Surrogate-model predictions

| Crystal | Symmetry | System | Theory | Result |
|---|---|---|---|---|
| 4H-SiC | P63mc | I on the C sublattice next to one F atom in place of a host C atom | surrogate HSE06 | pair binding energy at total charge +3 0.77 eV |
| silicon | - | palladium substituting for silicon next to an oxygen interstitial | ML-estimated HSE06 | binding energy (positive if they attract) (Pd_Si(+1) + O_i(0) → Pd_Si–O_i(+1)) 0.36 eV |
| monoclinic HfO2 | P21/c | In-on-Hf substitution adjacent to a vacant Hf site | ML-HSE06 | neutral binding energy 0.8 eV |
| α-Al2O3 | - | N atom occupying an O site next to a Cl_i interstitial | ML-estimated HSE06 | pair binding energy (N_O(-1) + Cl_i(+1) → N_O–Cl_i(0)) 1.92 eV |
| alpha-quartz SiO2 | P3221 | H_i-N_i complex | ML-predicted HSE06 | energy released by the reaction H_i(+1) + N_i(0) → H_i–N_i(+1) 1.15 eV |
| β-Ga2O3 | - | iodine in place of one oxygen atom beside substitutional chlorine on the oxygen sublattice | ML-HSE06 | complex binding energy for total charge +3 -0.41 eV |
| zinc-blende GaAs | - | substitutional Na on the Ga site and the Si-on-As substitution side by side | ML-estimated HSE06 | neutral complex dissociation energy 0.64 eV |
| wurtzite GaN | - | yttrium at a gallium site beside a beryllium atom occupying a gallium site | estimated HSE06 | binding energy (positive if they attract) (Be_Ga(0) + Y_Ga(0) → Be_Ga–Y_Ga(0)) 0.36 eV |
| HfZrO4 | Pc | Ag on Zr's site next to Be on Zr's site, an ordered alloy | ML-estimated HSE06 | binding energy (positive if they attract) (Ag_Zr(-1) + Be_Zr(-2) → Ag_Zr–Be_Zr(-3)) 0.85 eV |